Learned estimates of DFT results for possibly hypothetical materials.

Compound; Space group; System; Theory; Remark; Result
GaGd3SeS5; Pnma; -; ML-r²SCAN; -; low-frequency dielectric constant 18.3
MoMgO4; P2/c; substitutional lithium impurity at the magnesium site; ML-r2SCAN with HSE06 band edges; further charges may be stable; transition level ε(-1/0) measured from the VBM 0.99 eV
(010) Al(OH)2At·2H2O surface; C2/c; from the bulk band edges; ML-HSE06; -; ionization potential (IP) 6.45 eV
(121) Ba3AsN surface; Pnma; -; ML-r2SCAN+rVV10; -; ionization potential (IP) 1.90 eV
amorphous bismuth lanthanum hafnium oxide (Bi0.46La0.41Hf0.13O1.565); -; -; ML-r2SCAN+rVV10; a learned potential made the glass; gravimetric density 7.53 g/cm³
Hg5In2Zn2Al2Te11; P-1; -; ML-r²SCAN; -; formation energy from the elements -0.35 eV per atom
monolayer ZrS2 on Ag(110); -; -; ML-r2SCAN+rVV10 with HSE06 band edges; this method failed a lab check; electron injection barrier 0.29 eV
FeSi4As4; P1; substitutional boron impurity at the arsenic site; ML-r2SCAN with HSE06 band edges; further charges may be stable; transition level ε(-1/0) measured from the VBM 0.66 eV
TlGa3(SO4)2(OH)6; R-3m; -; ML-r2SCAN+U and HSE06; -; high-frequency relative permittivity 2.83
MnCuZnP2; P21; neutral P vacancy, P-rich; ML-r²SCAN; -; ΔE_f 1.49 eV
Cu4V; I4/m; one copper and one vanadium atom with their lattice sites swapped, charge: 0; ML-r²SCAN; -; formation energy of a close antisite pair 0.40 eV
Au (110)/MgBr2 (0001) stack; -; -; ML-r2SCAN+rVV10; this method failed a lab check; work of interfacial separation 0.37 J/m2